Formula, Theory, Remark, Result
amorphous Al49La32Si19 oxide, ML-r²SCAN, a learned potential made the glass, estimated bandgap with tail states 4.28 eV
a-Ga0.47Mg0.42Al0.07Ti0.04O1.31, ML-HSE, a learned potential made the glass, estimated bandgap with tail states 4.33 eV
amorphous Sb26Ge15Se52Te7, ML-r²SCAN+D3, a learned potential made the glass, estimated E_g (without band tails) 1.51 eV
a-Se0.47Te0.31Ga0.22, ML-r²SCAN+D3, a learned potential made the glass, estimated E_g (without band tails) 1.11 eV
a-Sr0.44Si0.41Ta0.15O1.64, ML-r²SCAN, a learned potential made the glass, estimated bandgap with tail states 4.19 eV
amorphous S79La21 oxynitride with 34% N, ML-HSE, a learned potential made the glass, estimated bandgap with tail states 4.11 eV
a-Se0.48As0.37Ga0.15, ML-r²SCAN+D3, a learned potential made the glass, estimated E_g (without band tails) 1.56 eV
amorphous As32Ge15Ga7Te37Se9, ML-r²SCAN+D3, a learned potential made the glass, estimated E_g (without band tails) 1.14 eV
amorphous tin titanium oxynitride (Sn0.96Ti0.04O1.66N0.226), ML-HSE, a learned potential made the glass, estimated bandgap with tail states 2.82 eV
a-As0.56Se0.44, ML-r²SCAN+D3, a learned potential made the glass, estimated E_g (without band tails) 1.57 eV
amorphous Sb23Si15Se46Te16, ML-HSE, a learned potential made the glass, estimated E_g (without band tails) 2.05 eV
amorphous As81Sc19 oxynitride with 6% N, ML-HSE, a learned potential made the glass, estimated bandgap with tail states 4.17 eV
amorphous Mg52Ti33Sb9Ta6 oxide, ML-r²SCAN, a learned potential made the glass, estimated bandgap with tail states 3.20 eV
amorphous Ge75Sc25 oxynitride with 5% N, ML-r²SCAN, a learned potential made the glass, estimated bandgap with tail states 3.34 eV
amorphous Al65Ta25Sr5Si5 oxide, ML-HSE, a learned potential made the glass, estimated bandgap with tail states 5.10 eV
amorphous silicon tantalum aluminum oxynitride (Si0.67Ta0.25Al0.08O1.222N0.575), ML-r²SCAN, a learned potential made the glass, estimated bandgap with tail states 2.49 eV